Calculated results with some random noise added

crystal; symmetry; system; theory; remark; result
baddeleyite-type HfO2; -; Sc on Hf's site next to interstitial F; approximate HSE06; "Sc_Hf–F_i can rearrange into a lower defect; F_i can rearrange into a lower defect"; fixed-charge binding energy for Sc_Hf(-1) + F_i(-1) → Sc_Hf–F_i(-2) -0.17 eV
wurtzite GaN; P63mc; substitutional C on the N site in the first coordination shell of Mn occupying one Ga site; approximate HSE06; -; 0/-1 level, VBM-referenced 1.47 eV